# Neural-network predictions for real and hypothetical materials (not calculations)

ML-hybrid DFT (HSE06) run on Mg3ZnGa6As10 (No. 2), interstitial As (As_i) (remark: further charges may be stable) finished: donor level (0/+1) above Ev = 0.52 eV
ML-hybrid DFT (HSE06) run on YScO3 (No. 185), Zr substituting for Y (Zr_Y) (remark: further charges may be stable) finished: donor level (0/+1) above Ev = 4.36 eV